Estimated by a model fitted to DFT

crystal; case; method; remark; (-/3-) transition level above the valence band [eV]
baddeleyite-type HfO2; phosphorus–calcium defect pair (P_{Hf}–Ca_{Hf}); ML-HSE06; shallow levels aren't counted; 4.51